Every entry in this file is a machine-learned estimate of what the listed functional would return, not a calculated or measured result. Some random noise has been added.

[ML-HSE06] The association energy (energy released on pairing, with all species neutral) for a defect pair in InP with Zr substituting for In next to the Na-on-In substitution is about 1.8 eV.
Our ML-r2SCAN estimate of the segregation energy (final minus initial energy as the dopant leaves the semiconductor interior for the best interface site) for the Y3Ge5 (AlB2 type with ordered vacancies)/Si(111) heterointerface hosting Zn substituting for Si (remark: an idealized interface) is -1.2 eV.
Next is the ZrSi2/SiGe(110) heterointerface hosting Hf at an interstitial site (remark: an idealized interface), where ML-r2SCAN puts the dopant segregation energy (positive if the dopant prefers the semiconductor interior to every interface site) at about -3.1 eV.
The ML-r2SCAN value of the interface segregation energy (referenced to the dopant inside the semiconductor, negative if the best interface site attracts it) for substitutional Sb on the Si site at the interface of NbGe2 (CrSi2 type) on SiGe(110) (remark: an idealized interface) is -1.6 eV.
With the ML-r2SCAN functional, the film-substrate work of separation (including relaxation, with the impurity remaining on the surface where it is more stable) for the Bi(0001)/MnP-type NiSi(111) junction incorporating Zr impurities at 4.4e14 cm⁻² (remark: not checked against measurements) works out to about 1.44 J/m².
The ML-HSE06 value of the interstitial-to-cluster binding energy for one Mo atom in an interstitial position added to a vacancy with one Se on neighbouring lattice sites in silicon (remark: all defects neutral) is 3.03 eV.
System: the Fe interstitial at the junction of ScNi2Ga and Si(111) (remark: an idealized interface); functional: ML-r2SCAN; energy of segregation (dopant at the optimal interface site minus dopant in the semiconductor): -2.4 eV.
According to ML-HSE06, the pair binding energy (neutral charge states, negative if unbound) for Pt at a site normally held by Ge and Au at a site normally held by Ge in adjacent positions in the SiGe lattice equals 0.69 eV.
Method: ML-HSE06; property: pair dissociation energy (energy needed to split the neutral pair into isolated neutral defects); structure: the Zr interstitial adjacent to Ag at a site normally held by Si in SiGe, ordered as zinc blende (the real alloy is random); value: 2.22 eV.
The ML-HSE06 number for the defect-pair binding energy (all species neutral, positive for attraction) of a complex of Si on a host lattice site and a single N atom replacing Ge at nearest-neighbour separation in germanium is about 0.24 eV.
